Surrogate-model predictions

zinc-blende GaAs, -5 state of Ga-site Fe with an adjacent Ga vacancy; ML-predicted r2SCAN; hopping barrier for long-range diffusion: 1.91 eV
4H-SiC, interstitial Co atom and an extra N atom between lattice sites side by side; ML-estimated HSE06; binding energy (positive if they attract) (Co_i(+1) + N_i(-1) → Co_i–N_i(0)): 1.89 eV
crystalline InGaZnO4, with Ga and Zn ordered in rows, Li on In's site next to Sn on Ga's site; ML-estimated HSE06; energy lowering upon pairing, Li_In(-1) + Sn_Ga(+1) → Li_In–Sn_Ga(0): 0.45 eV
θ-Al2O3, N on O's site next to Si on O's site; ML-estimated HSE06; binding energy (positive if they attract) (N_O(-1) + Si_O(0) → N_O–Si_O(-1)): 1.05 eV